{"compound": "triclinic NaV3O9", "space_group": "P-1, #2", "method": "ML-r²SCAN", "mean electron effective mass [electron masses]": 5}
{"compound": "orthorhombic K2PbCl3F", "space_group": "Immm, #71", "method": "ML-r2SCAN+rVV10", "mean electron effective mass [electron masses]": 0.5}
{"compound": "monoclinic Ce2MnSe4", "space_group": "Pc, #7", "method": "ML-HSE06 with spin-orbit coupling where it matters, over all directions", "mean electron effective mass [electron masses]": 7}
{"compound": "tetragonal MnPtSiO6", "space_group": "P42nm, #102", "method": "ML-r2SCAN+U", "mean electron effective mass [electron masses]": 1.1}
{"compound": "monoclinic C12H14PbN2O8", "space_group": "C2/m, #12", "method": "ML-r2SCAN+rVV10", "mean electron effective mass [electron masses]": 4}
{"compound": "tetragonal RbBe2InF8", "space_group": "P4/mmm, #123", "method": "ML-r²SCAN", "mean electron effective mass [electron masses]": 0.8}
{"compound": "trigonal YTiSbO6", "space_group": "P312, #149", "method": "ML-r²SCAN", "mean electron effective mass [electron masses]": 1.2}
{"compound": "SrV2O5", "space_group": "Cccm", "method": "ML-r2SCAN+U", "mean electron effective mass [electron masses]": 6}
{"compound": "tetragonal Sc2CrS4", "space_group": "I41/amd, #141", "method": "ML-r2SCAN+rVV10", "mean electron effective mass [electron masses]": 0.7}
{"compound": "tetragonal LiBiZn2O4", "space_group": "P4/nmm, #129", "method": "ML-r²SCAN", "mean electron effective mass [electron masses]": 0.4}
{"compound": "triclinic C2H9AgN2O2", "space_group": "P-1, #2", "method": "ML-r2SCAN+rVV10", "mean electron effective mass [electron masses]": 1.1}
{"compound": "monoclinic AgMgPdF6", "space_group": "C2/c, #15", "method": "ML-r²SCAN", "mean electron effective mass [electron masses]": 6}
{"compound": "triclinic Y12SnGe4Te28", "space_group": "P1, #1", "method": "ML-r²SCAN", "mean electron effective mass [electron masses]": 0.7}
{"compound": "triclinic C15H14N2O2S", "space_group": "P-1, #2", "method": "ML-r2SCAN+rVV10", "mean electron effective mass [electron masses]": 7}
{"compound": "Gd2Nb2O7", "space_group": "Fd-3m", "method": "ML-r²SCAN", "mean electron effective mass [electron masses]": 1.1}
{"compound": "monoclinic GaTi2TaO8", "space_group": "P2/c, #13", "method": "ML-r²SCAN", "mean electron effective mass [electron masses]": 3}
{"compound": "monoclinic CsRbLiCl3", "space_group": "C2/c, #15", "method": "ML-r2SCAN+rVV10", "mean electron effective mass [electron masses]": 0.4}
{"compound": "C16H16ClNO2", "space_group": "P-1", "method": "ML-r2SCAN+rVV10", "mean electron effective mass [electron masses]": 7}
{"compound": "triclinic C14H14F6N2O6S2", "space_group": "P-1, #2", "method": "ML-r2SCAN+rVV10", "mean electron effective mass [electron masses]": 7}
{"compound": "Lu5Y11O24", "space_group": "P1", "method": "ML-r²SCAN", "mean electron effective mass [electron masses]": 0.5}
{"compound": "kieserite (MgSO4·H2O)", "method": "ML-r²SCAN", "mean electron effective mass [electron masses]": 0.5}
{"compound": "triclinic Li4MnW3O12", "space_group": "P1, #1", "method": "ML-r2SCAN+U", "mean electron effective mass [electron masses]": 4}
{"compound": "monoclinic FeH20C25SN9", "space_group": "P21/m, #11", "method": "ML-r2SCAN+rVV10", "mean electron effective mass [electron masses]": 13}
{"compound": "hexagonal Ca5(PO4)3Cl", "space_group": "P63/m, #176", "method": "ML-r²SCAN", "mean electron effective mass [electron masses]": 0.5}
{"compound": "tetragonal Mg23Zn8SnS32", "space_group": "P-42m, #111", "method": "ML-r²SCAN", "mean electron effective mass [electron masses]": 0.5}
{"compound": "orthorhombic NaBaLuS3", "space_group": "Cmcm, #63", "method": "ML-r²SCAN", "mean electron effective mass [electron masses]": 0.5}
{"compound": "triclinic GaAg2SbS4", "space_group": "P1, #1", "method": "ML-r²SCAN", "mean electron effective mass [electron masses]": 0.7}
{"compound": "hexagonal Bi2Si3O9", "space_group": "P63/m, #176", "method": "ML-r²SCAN", "mean electron effective mass [electron masses]": 1.0}
{"compound": "orthorhombic NaLiYb2F8", "space_group": "Cmcm, #63", "method": "ML-r²SCAN", "mean electron effective mass [electron masses]": 46}
{"compound": "monoclinic CdHgGeO4", "space_group": "Cm, #8", "method": "ML-r²SCAN", "mean electron effective mass [electron masses]": 0.3}
{"compound": "monoclinic CaZnTeO5", "space_group": "C2/c, #15", "method": "ML-r²SCAN", "mean electron effective mass [electron masses]": 0.4}
{"compound": "orthorhombic Ga3GeCN3", "space_group": "Pmn21, #31", "method": "ML-r2SCAN, without spin-orbit coupling, over all directions", "mean electron effective mass [electron masses]": 0.20}